Surrogate-model predictions

Crystal & Functional & Remark & Work of separation [J/m²] \\
\hline
ThSe(100) (Fm-3m)/Sr2Ge(001) (Pnma) & ML-r2SCAN+rVV10 & this method failed a lab check: work of separation & 0.76 \\
MgF2(100) (P42/mnm)/NaI(100) (Fm-3m) & ML-r2SCAN+rVV10 & - & 0.46 \\
TbZn(111) (Pm-3m)/IrSi(101) (Pnma) & ML-r2SCAN+rVV10 & - & 3.28 \\
ThNi2(0001) (P6/mmm)/HfO2(100) (P42/nmc) & ML-r2SCAN+rVV10 & this method failed a lab check: work of separation & 1.85 \\
Ir4Si5(001) (P21/m)/FeP2(101) (Pnnm) & ML-r2SCAN+rVV10 & this method failed a lab check: work of separation & 2.93 \\
Fm-3m Ag(100) on I213 Hg3S2Cl2(100) & ML-r2SCAN+rVV10 & this method failed a lab check: work of separation & 1.19 \\
Rh(001)/LaInO3(001) & ML-r2SCAN+rVV10 & this method failed a lab check: a work of adhesion's change between two substrates & 2.15 \\
Pnnm Zr2Se(100) on Pbam Ti9Se2(100) & ML-r2SCAN+rVV10 & - & 3.19 \\
Mg(10-10) (P63/mmc)/Al2O3(01-12) (R-3c) & ML-r2SCAN+rVV10 & this method failed a lab check: work of separation & 0.97 \\
P4/mmm TaRu(110) on Pm-3m MgAu(110) & ML-r2SCAN+rVV10 & - & 3.22 \\
VNi3(112) (I4/mmm)/Zr3O(0001) (R-3c) & ML-r2SCAN+rVV10 & - & 4.76 \\
Sc3InN(111) (Pm-3m)/Y2C(0001) (R-3m) & ML-r2SCAN+rVV10 & - & 2.79 \\